Estimated by a model fitted to DFT

- 4H-SiC, Bi_C–V_C pair carrying total charge -2: estimated r2SCAN migration enthalpy 4.18 eV
- La2O3, diffusing Pd interstitials in charge state 0, hexagonal: ML-estimated HSE06 hopping barrier for long-range diffusion 0.75 eV
- diamond cubic Si (Fd-3m), extra, interstitial silicon atom beside an extra, interstitial iron atom: estimated HSE06 binding energy of the complex formed via Fe_i(+1) + Si_i(0) → Fe_i–Si_i(+1) 1.25 eV
- β-gallium oxide, zinc at the gallium position complexed with the vanadium interstitial: ML-predicted hybrid DFT (HSE06) (remark: shallow levels aren't counted) ε(2+/+) − Ev 2.48 eV
- θ-Al2O3, nearest-neighbour pair of Fe at an interstitial site and the Al monovacancy: ML-estimated HSE06 energy gain upon v_Al(-3) + Fe_i(+1) → v_Al–Fe_i(-2) 3.06 eV
- monoclinic HfO2 (P21/c), tellurium in place of one oxygen atom beside tin substituting for hafnium: ML-predicted HSE06 complex binding energy with E_F at the conduction band's bottom 0.48 eV
- HfZrO4 (Pc), I on O's site next to In on Hf's site, an ordered alloy: surrogate HSE06 complex binding energy, I_O(+5) + In_Hf(+1) → I_O–In_Hf(+6) 1.62 eV
- monoclinic ZrO2, first-neighbour pair formed by an interstitial C atom and Si on the Zr sublattice: ML-predicted HSE06 binding energy for E_F pinned at the conduction band's bottom 0.78 eV
- anatase TiO2, complex of a lanthanum atom occupying a titanium site and an extra, interstitial chlorine atom: ML-HSE06 association energy for La_Ti(-1) + Cl_i(+1) → La_Ti–Cl_i(0) 0.43 eV
- rutile GeO2, Cl_O-Y_Ge pair: surrogate HSE06 binding energy when E_F lies at mid-gap 0.64 eV
- wurtzite AlN (P63mc), Li on the Al sublattice directly beside the I_N substitutional defect: ML-predicted HSE06 binding energy with the Fermi level at mid-gap 3.33 eV
- HfSiO4 (I41/amd), Mg on Hf's site next to W on Si's site: surrogate HSE06 (remark: shallow levels aren't counted) +2/0 level relative to the VBM 0.31 eV